Output of a DFT surrogate for materials that may not exist

According to ML-r2SCAN, TlCoHfS$_3$(011) in #11 has a surface energy of 0.29 J/m².
According to ML-r2SCAN, Zn$_2$FeO$_6$(10$\bar{1}$1) in #162 has a surface energy of 0.60 J/m².